Surrogate-model predictions

| Crystal | Functional | Remark | Work of separation [J/m²] |
|---|---|---|---|
| TiRe(110) on Ca₂Pt₃O₈(0001) | ML-estimated r²SCAN+rVV10 | this method failed a lab check: work of separation | 3.92 |